{"compound": "Br5Cs2RbZn", "space_group": "Immm", "method": "ML-r2SCAN+rVV10 shifted to the HSE06 gap", "direct absorption at 589 nm [per μm]": 0.0}
{"compound": "IrLa3Se6", "space_group": "Pnnm", "method": "ML-r2SCAN+rVV10 shifted to the HSE06 gap", "direct absorption at 589 nm [per μm]": 9.9}
{"compound": "BiS6Sb3", "space_group": "P21/m", "method": "ML-r2SCAN+rVV10 shifted to the HSE06 gap", "estimated onset above band gap [eV]": 0.290}
{"compound": "Mg4O13P2Sc2Sr", "space_group": "R-3m", "method": "ML-r2SCAN shifted to the HSE06 gap", "birefringence at long wavelengths": 0.0187}
{"compound": "IrPd4Ti5", "space_group": "P4/mmm", "method": "ML-r²SCAN", "interband ε2 (1.25 eV)": 31.6}
{"compound": "BrKMoO6", "space_group": "P21/c", "method": "ML-r2SCAN+SOC", "conduction spin splitting coefficient α [eV Å]": 0.0000}
{"compound": "Al3AuMn3PdPt", "space_group": "Amm2", "method": "ML-r²SCAN", "daylight through a 10 nm film [%]": 27.2}
{"compound": "C2LaOs", "space_group": "P2", "method": "ML-r²SCAN", "least unscreened plasma energy over polarisations [eV]": 1.22}
{"compound": "Cu4InSc3", "space_group": "Pmma", "method": "ML-r²SCAN", "interband ε2 (0.75 eV)": 43.8}
{"compound": "HgLiPb2", "space_group": "P4/mmm", "method": "ML-r²SCAN", "states at the Fermi level [per eV per atom]": 0.380}
{"compound": "Cu7Ir", "space_group": "P-6m2", "method": "ML-r²SCAN", "size of the spin polarisation at Fermi level [%]": 3.1}
{"compound": "Ni8Pt", "space_group": "I4/mmm", "method": "ML-r²SCAN", "elastic constant (C13) [GPa]": 179}